Machine-learning estimates, not calculations

monoclinic HfO2 [P21/c], As on O's site next to O on Hf's site
functional: surrogate HSE
remark: shallow levels aren't counted
transition level above valence band (+3/+1): 2.42 eV

GaN, Cd_Ga–Hf_Ga complex
functional: ML-predicted HSE
remark: shallow levels aren't counted
transition level above valence band (+1/0): 0.07 eV